Read every value below as a machine-learned estimate of what the stated method would give, not as a calculation or measurement. Some random noise has been added.

Based on ML-DFT (r2SCAN), the interfacial work of separation for a layer of Fe(110) on a substrate of Sc2O3(110) with 7.3e14 atoms/cm² of carbon sandwiched between them (remark: not checked against measurements) is estimated at 0.9 J/m^2.
Here the relaxed adhesion energy (work per area to split the interface, minimized over which surface keeps the impurity) for the Pt3Sn(111)-on-CaF2(111) interface carrying an amount of chlorine equivalent to 3/4 ML (remark: this method failed a lab check: a work of adhesion's change between two substrates) is given by ML-r2SCAN+rVV10 as 0.4 J/m^2.
The ML-r2SCAN+rVV10 prediction for the work of separation of Sn(100) bonded to 4H-structured SiC(11-20) with sulfur at a coverage of 1.00 ML in between (remark: this method failed its lab check) is about 1.04 J/m^2.
Evaluating the separation energy per unit area (after relaxation, impurity kept on the side that minimizes the energy) for the Ru(0001)-on-MoO2(010) interface carrying 8.7e14 chlorine atoms per square centimetre (remark: this method has passed no lab check, and failed one on pairs that react) with ML-r2SCAN+rVV10 gives 0.37 J/m^2.
Within the ML-DFT (r2SCAN) approximation, the relaxed separation work (lower of the values for leaving the impurity on the film or on the substrate) for the Rh(001)/tetragonal zirconia-structured HfO2(001) stack with 7.9e14 atoms/cm² of magnesium between the layers (remark: not checked against measurements) takes the value about 1.24 J/m^2.
With exchange and correlation described by ML-r2SCAN+rVV10, the separation energy per unit area (after relaxation, impurity kept on the side that minimizes the energy) for Ru(0001) deposited over 4.0e14 atoms/cm² of oxygen on Nb2O5(111) (remark: this method failed a lab check: a work of adhesion's change between two substrates) is 0.93 J/m^2.
Turning to the Pd(001)/baddeleyite-structured HfO2(111) junction incorporating fluorine at an areal density of 6.2 nm^-2 (remark: this method failed a lab check: a work of adhesion's change between two substrates), the ML-r2SCAN+rVV10 work of adhesion (energy per area to part the interface into relaxed surfaces, leaving the impurity where the energy is lower) amounts to 1.68 J/m^2.
We report the ML-r2SCAN+rVV10 relaxed separation work (lower of the values for leaving the impurity on the film or on the substrate) for Pd(001) on baddeleyite-structured HfO2(-111) with carbon at a dose of 1.1e15 cm^-2 between them (remark: this method failed a lab check: a work of adhesion's change between two substrates) as 0.6 J/m^2.
In the case of the In(101)/YF3(111) stack with silicon impurities at 1.3e15 cm⁻² between the layers (remark: not checked against measurements), the relaxed separation work from ML-DFT (r2SCAN) is about 0.26 J/m^2.
Using ML-r2SCAN+rVV10, we find that the relaxed work of separation for β-gallia-structured Al2O3(100) covered first with 8.2 atoms/nm² of chlorine and then with Sn(100) (remark: this method failed a lab check: a work of adhesion's change between two substrates) is 0.33 J/m^2.
This section concerns the Al3Sc(111)/Ta2C(0001) boundary decorated with an amount of sulfur equivalent to 3/4 ML (remark: this method has passed no lab check, and failed one on pairs that react), whose relaxed work of adhesion in ML-r2SCAN+rVV10 is about 1.43 J/m^2.
If ML-r2SCAN+rVV10 is used for a film of Al(111) on LaB6(111) with 6.7 atoms/nm² of sulfur at the interface (remark: this method has passed no lab check, and failed one on pairs that react), the resulting relaxed work of adhesion is 0.5 J/m^2.
ML-r2SCAN+rVV10 | the interface between Rh(001) and Ti2N(111) containing 10.1 atoms of oxygen per square nanometre (remark: this method has passed no lab check, and failed one on pairs that react) | relaxed work of adhesion | about 1.2 J/m^2
